Neural-network predictions for possibly hypothetical materials:

ML-r²SCAN gives Mg4GeS5 (R-3m, no. 166) a bulk modulus B0 of 77 GPa.
ML-r²SCAN gives crystalline Cu/amorphous HfSiO4 (remark: a learned potential made the glass; this method failed a lab check) an EWF of 4.5 eV.
ML-r2SCAN+rVV10 gives CoTeSe2 (P2_1/m, no. 11) (remark: without LO-TO splitting) a highest optical phonon frequency at Γ of 263 1/cm.
ML-r²SCAN gives Ce3OS3 (I-43m, no. 217) a shear modulus μ of 36 GPa.